MgTe2(100) on Mg3NF3(100), fit 2; ML-r²SCAN+rVV10 with HSE06 band edges; VBO (MgTe2 − Mg3NF3): 2.00 eV